(100)-oriented V₂MoTe₆ surface [C2/m] by ML-r2SCAN+rVV10 => surface energy per unit area 0.19 J/m2
(010)-oriented BaSc₈Ti₇PtC₁₇ surface [C2/m] by ML-DFT (r2SCAN) => surface energy per unit area 1.33 J/m2
PbTi4(PO4)6 [R-3], (11-26) surface by ML-DFT (r2SCAN) => surface energy per unit area 0.88 J/m2
AlAs [Pnma], (100) surface by ML-r2SCAN+rVV10 => surface energy per unit area 0.72 J/m2